According to ML-r2SCAN+U, MnNa2Cl4 in Pbam, No. 55 has an electron mass parallel to the c-axis of 3.2 m_e.
At the ML-r2SCAN+rVV10 shifted to the HSE06 gap level, SnNO in P2_1/c, No. 14 shows a Δn(589 nm) of 0.31.
According to ML-r2SCANh, of the electrons alone, at long wavelengths, OsRb2K2O4 in R-3m, No. 166 has an optical index n of 1.72.
At the ML-r2SCAN+rVV10 level, La8Si3Te3Se in R-3m shows a maximum ρλ over the transport axes of 54 ×10⁻¹⁶ Ω m².
At the ML-r2SCAN+rVV10 level, Mg3Al2S6 in R3 (at 300 K) shows a percentage of lattice thermal conductivity from wave-like tunnelling of 2.6.
According to ML-r2SCAN+U, WNbCaBaO6 in F-43m, No. 216 has a calculated density of 6.86 g/cm^3.
At the ML-r2SCAN level, GaAu3La12 in P4/mmm, No. 123 shows a density of states at the Fermi energy of 1.28 per eV per atom.
At the ML-r2SCAN+U and HSE06 level, HfPSi2O7 in C2, No. 5 shows a maximum e_31,f of a clamped film of 0.75 C/m².